According to ML-r²SCAN+U, KCoF3 in Pm-3m has a d(log moment)/d(log volume) of 0.07. According to ML-DFT (r2SCAN), CoGaRh in I4/mmm has a d(log moment)/d(log volume) of 0.64. At the ML-r²SCAN+U level, AlSnMoO6 in P42nm shows a d(log moment)/d(log volume) of 0.50. At the ML-r²SCAN+rVV10 level, Ba8NiP2 in I4mm shows a d(log moment)/d(log volume) of 0.30. At the ML-DFT (r2SCAN) level, Fe2KP in Pmmn shows a d(log moment)/d(log volume) of 0.45. According to ML-DFT (r2SCAN), GaFe2C6 in Immm has a d(log moment)/d(log volume) of 1.91. At the ML-DFT (r2SCAN) level, MnPt3Al2 in P-3m1 shows a d(log moment)/d(log volume) of 0.35. At the ML-r²SCAN+U level, B2NiF6 in P4_2/mnm shows a d(log moment)/d(log volume) of -0.01. According to ML-r²SCAN+rVV10, Ti12H8MnN2O4 in C2/c has a d(log moment)/d(log volume) of 1.61. At the ML-DFT (r2SCAN) level, CaMnPdGe2 in I-4m2 shows a d(log moment)/d(log volume) of 0.48. According to ML-DFT (r2SCAN), HfFeRuP in C2/m has a d(log moment)/d(log volume) of 2.86. According to ML-DFT (r2SCAN), Ni7Rh2Cu in P-1 has a d(log moment)/d(log volume) of 0.85. At the ML-DFT (r2SCAN) level, W2Mn2C3 in Cm shows a d(log moment)/d(log volume) of 1.65. At the ML-r²SCAN+U level, Cr7Ni16As6O8 in P-1 shows a d(log moment)/d(log volume) of 0.68. At the ML-DFT (r2SCAN) level, Ca5Co5Cu4Ru6 in P-3m1 shows a d(log moment)/d(log volume) of 0.68. At the ML-DFT (r2SCAN) level, ZnFeNiGa in F-43m shows a d(log moment)/d(log volume) of 1.19.